According to ML-r²SCAN with HSE06 band edges, TaB in contact with 4H-SiC(000-1) (remark: this method failed a lab check) has a hole barrier of 1.77 eV.

At the ML-r2SCAN level, NbFe7Si16B16 (I4/mmm) shows a longitudinal sound speed of 9.59 km/s.

At the ML-r2SCAN level, Y4Rh7Sb6 (Im-3m) shows a density of 8.92 g/cm³.

At the ML-r²SCAN+U level, ZnGa10O16 (Pm-3) (at 300 K) shows a frequency below which heat is carried (90%) of 157 cm-1.